At the ML-r²SCAN level, the (100) surface of orthorhombic RaSmCdPSe$_{2}$ (Cmcm) shows an E$_{surf}$ of 0.62 J m⁻².

At the ML-r²SCAN level, the (100) surface of PrRu4Ga4 (P42/n) shows an E$_{surf}$ of 1.62 J m⁻².